Machine-learning estimates, not calculations

According to surrogate r2SCAN+rVV10, a TiN(100) [Fm-3m]/BaF<sub>2</sub>(110) [Fm-3m] junction (remark: this method failed a lab check: work of separation) has a work of separation of 0.64 J/m².
According to surrogate r2SCAN+rVV10, a W<sub>2</sub>C(111) [Pbcn]/ZnGeN<sub>2</sub>(100) [Pna2<sub>1</sub>] junction (remark: this method failed a lab check: work of separation) has a work of separation of 2.95 J/m².
According to surrogate r2SCAN+rVV10, I4/mmm Ba2PbO4(001) on Cmcm KCuO2(010) has a work of separation of 0.58 J/m².
At the surrogate r2SCAN+rVV10 level, Fm-3m HfC(100) on Cmc21 Cs2S3(110) (remark: this method failed a lab check: work of separation) shows a work of separation of 0.43 J/m².
According to surrogate r2SCAN+rVV10, a RuTe<sub>2</sub>(100) [Pa-3]/AgScO<sub>2</sub>(01-12) [R-3m] junction has a work of separation of 0.64 J/m².
According to surrogate r2SCAN+rVV10, a HgPo(110) [Fm-3m]/LaNi<sub>2</sub>(111) [Fd-3m] junction has a work of separation of 2.34 J/m².
According to surrogate r2SCAN+rVV10, a Ba<sub>4</sub>As<sub>2</sub>O(110) [I4/mmm]/K<sub>2</sub>Se(111) [Fm-3m] junction has a work of separation of 0.46 J/m².
According to surrogate r2SCAN+rVV10, a Nb<sub>3</sub>Ge(111) [Pm-3n]/Th(111) [Fm-3m] junction has a work of separation of 2.97 J/m².
According to surrogate r2SCAN+rVV10, P63/mmc Zr(10-10) on Fm-3m InTe(100) has a work of separation of 2.42 J/m².
According to surrogate r2SCAN+rVV10, P63/mmc CuS(0001) on P63mc ZnS(0001)A (remark: this method failed a lab check: work of separation) has a work of separation of 0.55 J/m².
At the surrogate r2SCAN+rVV10 level, a PbF<sub>2</sub>(111) [Fm-3m]/KErTe<sub>2</sub>(11-20) [R-3m] junction shows a work of separation of 0.8 J/m².
According to surrogate r2SCAN+rVV10, Fddd TiGe2(010) on Fm-3m LaP(100) (remark: this method failed a lab check: work of separation) has a work of separation of 1.09 J/m².